Q: What does ML-r2SCAN give for K4Ta2MnGe3Sb2O20 in P212121?
A: The modulus of elasticity in shear is 56 GPa.

Q: What does ML-r2SCAN give for Cu2GaSbO6 in C2/c?
A: The electron band mass is 5.8 m0.

Task: estimate the ML-r²SCAN+U result for rhombohedral Ni₂Fe₃P₆TeO₂₄ in #146 (at 300 K).
Answer: lattice thermal conductivity without isotope scattering 2.09 W/(m K)

Q: What does ML-r2SCAN give for KBaGaMoO6 in R3?
A: The estimated band gap Eg is 2.59 eV.

Task: estimate the ML-r2SCAN result for non-crystalline Fe₄₇Ti₂₃Ta₁₅Y₁₅ (at.%) (remark: a learned potential made the glass; the modulus is about 15% above a fully relaxed glass's).
Answer: Young's modulus 83 GPa

Task: estimate the ML-r²SCAN+rVV10 result for baddeleyite-type ZrO₂ (111) with a CoAl (110) overlayer (remark: this method failed a lab check).
Answer: reversible work per unit area to separate the interface into two free surfaces 1.32 J/m²

Task: estimate the ML-r2SCAN result for the interface between largely disordered IrPb and Al₂O₃ (remark: a learned potential made the glass).
Answer: rigid work of separation 0.49 J/m²

Task: estimate the ML model of a learned potential result for glassy (SiO₂)₀.₆₀₄(MgO)₀.₃₁₂(Ta₂O₅)₀.₀₄₂(HfO₂)₀.₀₄₂.
Answer: density ρ 3.15 g cm⁻³

Q: What does ML-r²SCAN+rVV10 give for the (10-1) surface of CsBiCl4 in C2/c?
A: The ionization energy is 7.06 eV.

Q: What does ML-r2SCAN give for trigonal Cs₂LiIrH₆ in #164 (remark: without LO-TO splitting)?
A: The highest optical phonon frequency at Γ is 1932 cm⁻¹.

Q: What does ML-r²SCAN+rVV10 with HSE06 band edges give for the SnS (100)/ThO₂ (111) interface?
A: The valence band discontinuity ΔEv (positive if higher in SnS) is 2.64 eV.

Q: What does ML-r²SCAN+rVV10 give for fcc Co (100) on SrZnF₄ (001) (remark: this method failed a lab check)?
A: The work per unit area to separate the interface into two free surfaces is 0.75 J/m².

Q: What does ML-RPBE give for the rhombohedral Sc₃Ni₈Ir(0001) surface in #160?
A: The DFT-RPBE adsorption energy E_ads of H is -0.69 eV.

Q: What does ML-r2SCAN give for the hexagonal HfMg₂InCu₉Pd₈(10-10) surface in #194?
A: The work function Φ is 4.40 eV.

Q: What does ML-r²SCAN+U and HSE06 give for monoclinic Ba₂CoUO₆ in #12?
A: The low-frequency dielectric constant is 18.1.

Task: estimate the ML-HSE06 with spin–orbit coupling result for InAs/In0.0625Ga0.9375As0.25Sb0.75 on InP0.3125Sb0.6875(001) (remark: this method failed a lab check).
Answer: valence band discontinuity ΔEv (positive if higher in InAs) -0.46 eV

Task: estimate the ML-DD-RSH-CAM result for chromium at the magnesium position in tetragonal BaMgAsF in #129 (remark: further charges may be stable).
Answer: (+/0) CTL above the VBM 0.62 eV

Task: estimate the ML-r2SCAN result for rhombohedral Hf₂InP in #166.
Answer: estimated band gap Eg 0.00 eV

Q: What does ML-r²SCAN+U+rVV10 give for SeCl3·6H2O in R-3c?
A: The electron band mass is 4.0 m0.

Q: What does ML-r2SCAN give for the tetragonal SrZnO₂(102) surface in #122 (from the bulk band edges)?
A: The ionization energy is 4.38 eV.

Q: What does ML-r²SCAN+rVV10 with HSE06 band edges give for P6/mmm ScB2(10-11) on I41/amd LuPO4(110) (remark: this method failed a lab check)?
A: The n-SBH is 2.83 eV.

Q: What does ML-r2SCAN give for the orthorhombic Al₄AsP₃(100) surface in #31?
A: The surface formation energy is 0.91 J/m².

Task: estimate the ML-r2SCAN result for Zr in Ta at 500 K.
Answer: ΔG_seg (bulk → GB) -0.54 eV

Task: estimate the ML-r2SCAN result for Ni2O(PO4) in Pnma.
Answer: estimated band gap Eg 0.00 eV

Task: estimate the ML-HSE06 result for orthorhombic Ge(CrO₄)₂ in #58.
Answer: estimated band gap Eg 3.23 eV

Task: estimate the ML model of a learned potential result for glassy La₀.₅₂Si₀.₄₈ON₀.₄₉.
Answer: density ρ 4.94 g cm⁻³

Task: estimate the ML-r2SCAN result for trigonal LaAuTeSe in #156.
Answer: electronic dielectric permittivity εel (r2SCAN meta-GGA) 10.0

Task: estimate the ML-r2SCAN result for Li8TiP4 in P42mc (temperature: 300).
Answer: isotopically pure average lattice thermal conductivity at 300 K (r2SCAN, BTE) 2.64 W/(m K)

Q: What does ML-PBEsol give for rhombohedral Ca₁₂Zn₃CuRh₈ in #160?
A: The resistivity ρ at 300 K is 34.7 micro-ohm cm.

Task: estimate the ML-r2SCAN result for Y3Ir7Sn2 in R-3m.
Answer: modulus of elasticity in shear 74 GPa

Q: What does an ML model of a dielectric-dependent hybrid with spin–orbit coupling give for the SrHfO₃/NaNbO₃ heterojunction, pseudomorphic on GdScO₃(001) (remark: this method failed a lab check)?
A: The conduction band discontinuity ΔEc (positive if higher in NaNbO₃) is -2.70 eV.

Task: estimate the ML-r²SCAN+rVV10 result for the orthorhombic PbS(001) surface in #62 (from the bulk band edges).
Answer: ionization energy 4.79 eV